Properties predicted by machine learning (not calculations).

When the (010) surface of MnSc4Se7 (Cm) (from the bulk band edges) is calculated with ML-r²SCAN+rVV10, the ionization potential (IP) is 5.41 eV.

When the (001) ZnCuSi4O10 surface (P4/ncc) (from the bulk band edges) is calculated with ML-r2SCAN, the ionization potential (IP) is 6.57 eV.

When a (100) slab of CaTeO3 (calcium tellurite) (Pnma) (from the bulk band edges) is calculated with ML-HSE06, the ionization potential (IP) is 6.51 eV.

We ran ML-HSE06 on the (10-10) surface of La6MoO12 (P63mc) (from the bulk band edges) and found that its ionization potential (IP) is 5.60 eV.

When a (20-1) slab of OsSi22O44(PO4) (C2) (from the bulk band edges) is calculated with ML-r2SCAN, the ionization potential (IP) is 6.68 eV.

We ran ML-r2SCAN on the (211) Hg(NH2)Br surface (Pmma) (from the bulk band edges) and found that its ionization potential (IP) is 6.45 eV.

We ran ML-r2SCAN on the (100) surface of Ba2(VO3)(OH)3 (P21) (from the bulk band edges) and found that its ionization potential (IP) is 5.98 eV.

We ran ML-r2SCAN on the (0001) BaAg2ZnAs2O8 surface (P-3) (from the bulk band edges) and found that its ionization potential (IP) is 5.47 eV.

We ran ML-r2SCAN on the (100) surface of Sr2ZnO3 (Pnma) (from the bulk band edges) and found that its ionization potential (IP) is 4.71 eV.

We ran ML-HSE06 on the (110) Ni6Mo6P10O49 surface (C2) (from the bulk band edges) and found that its ionization potential (IP) is 9.05 eV.

When the (11-20) surface of Ba3SmInS6 (R-3c) (from the bulk band edges) is calculated with ML-r²SCAN+rVV10 (remark: 4f levels left out), the ionization potential (IP) is 4.30 eV.

We ran ML-HSE06 on the (010) surface of C14H28N2O4 (P-1) (from the bulk band edges) and found that its ionization potential (IP) is 6.20 eV.